Neural-network predictions (not simulated directly)

crystal  space group  case  theory  remark  result
CaSrBaTeO₆  R3  -  ML-HSE06 hybrid DFT  -  estimated E_gap 5.25 eV
Ba₂ZnN₂(001)/HfS₂(0001) stack  -  -  ML-r2SCAN+rVV10 with HSE06 band edges  -  valence-band offset (film minus the substrate) 1.15 eV
Si(110)–LaNi₃ interface  -  -  ML-r2SCAN with HSE06 band edges  this method failed a lab check  φBn 0.47 eV
Sr2SnO4  Cmce  Al on Sn's site  ML-r2SCAN with HSE06 band edges  further charges may be stable  (0/-) defect level above the top of the valence band 1.44 eV
ZrSe2  P-3m1  interstitial Li  ML-r2SCAN+rVV10 with HSE06 band edges  further charges may be stable  (+/0) defect level above the top of the valence band 0.96 eV
a-Ge₂₅Si₃₉Se₃₆ (at.%)  -  -  ML-r2SCAN+rVV10  a learned potential made the glass  density 3.84 g/cm³
a-Ti₀.₆₃Zr₀.₂₁Mg₀.₁₆O₀.₉N₀.₆₃  -  -  ML-r2SCAN+rVV10  a learned potential made the glass  modulus of elasticity 150 GPa
(20-21)-oriented Zr₃N surface  P6₃22  -  ML-r2SCAN meta-GGA  -  vacuum work function 3.14 eV
Ce₃Si₆N₁₁  P4bm  -  ML-r2SCAN meta-GGA  -  estimated E_gap 0.84 eV
TaSe₂ in bilayer form  -  -  ML-r2SCAN+rVV10  this method failed a lab check  work of separation 0.359 J m-2
single-layer ZrNCl/CoSi₂(110)  -  -  ML-r2SCAN+rVV10  -  Wad (unrelaxed) 0.26 J m-2
LaRhO3  Cmc21  (010) surface, from the bulk band edges  ML-r2SCAN meta-GGA  -  E_vac − E_VBM 4.93 eV